Rough figures, taken from calculations and perturbed at random.

Approximate HSE06 | a Sr-for-La substitution complexed with a Si-for-La substitution in A-La$_2$O$_3$ | binding energy (positive if they attract) (Fermi level at mid-gap) | 0.27 eV
Based on approximate r2SCAN, the binding energy (positive if they attract) (Be_B(-1) + Si_B(+1) → Be_B–Si_B(0)) for a Si-for-B substitution complexed with a Be-for-B substitution in zinc-blende BN is estimated at about 0.82 eV.
According to approximate HSE06, the binding energy (positive if they attract) (Fermi level at the conduction band's bottom) for a N-for-O substitution complexed with a La-for-Zr substitution in monoclinic ZrO$_2$ equals about -0.77 eV.
The binding energy (positive if they attract) (C_As(-1) + v_As(+1) → C_As–v_As(0)) for C on As's site next to a vacancy of As in zinc-blende GaAs (F-43m) (remark: v_As can rearrange into a lower defect), according to approximate r2SCAN, is 0.7 eV.
Entry for Al on Hf's site next to Zr on Hf's site in monoclinic HfO2 (P21/c): approximate PBE0 binding energy (positive if they attract) (Al_Hf(-1) + Zr_Hf(0) → Al_Hf–Zr_Hf(-1)) = about -0.45 eV.
Question: For a F-for-O substitution complexed with a C-for-O substitution in ferroelectric orthorhombic HfO$_2$, what is the binding energy (positive if they attract) (C_O(+1) + F_O(+1) → C_O–F_O(+2)) in approximate HSE06? Answer: -0.04 eV.
Next is Ga on Sn's site next to N on O's site in rutile SnO2 (P42/mnm) (remark: Ga_Sn–N_O(+3) has rearranged away from the named sites; N_O(+4) may not be converged; the host may rearrange around N_O(+4)), where approximate HSE06 puts the binding energy (positive if they attract) (Ga_Sn(-1) + N_O(+4) → Ga_Sn–N_O(+3)) at about 4.0 eV.
The approximate PBE0 value of the binding energy (positive if they attract) (Ca_La(0) + Mg_Al(+1) → Ca_La–Mg_Al(+1)) for a Mg-for-Al substitution complexed with a Ca-for-La substitution in rhombohedral perovskite LaAlO$_3$ (remark: the host may rearrange around Ca_La–Mg_Al(+1)) is about 0.84 eV.
Here the binding energy (positive if they attract) (Al_Zr(-1) + La_Hf(-1) → Al_Zr–La_Hf(-2)) for Al on Zr's site next to La on Hf's site in HfZrO4 (Pc, an ordered alloy) is given by approximate PBE0 as about 0.25 eV.
For Ge on Y's site next to N on O's site in cubic Y2O3 (Ia-3), approximate PBE0 gives the binding energy (positive if they attract) (Ge_Y(-1) + N_O(-1) → Ge_Y–N_O(-2)) as about 0.4 eV.
Based on approximate HSE06, the binding energy (positive if they attract) (Fermi level at the valence band's top) for a Si-site vacancy complexed with a S-for-C substitution in 4H-SiC (remark: S_C–v_Si can rearrange into a lower defect; v_Si can rearrange into a lower defect) is estimated at about 1.94 eV.
If you need the binding energy (positive if they attract) (Fermi level at mid-gap) for a Zr-for-In substitution complexed with a Zr-for-In substitution in cubic In$_2$O$_3$, approximate HSE06 gives about -0.59 eV.
We report the approximate HSE06 binding energy (positive if they attract) (Mg_Al(0) + H_i(+1) → Mg_Al–H_i(+1)) for Mg on Al's site next to interstitial H in rhombohedral LaAlO3 (R-3c) as 0.19 eV.
With approximate HSE06, the binding energy (positive if they attract) (Fermi level at the valence band's top) for C on Si's site next to a vacancy of Si in alpha-quartz SiO2 (P3221) (remark: C_Si–v_Si(0) may not be converged; C_Si–v_Si can rearrange into a lower defect) is -0.3 eV.
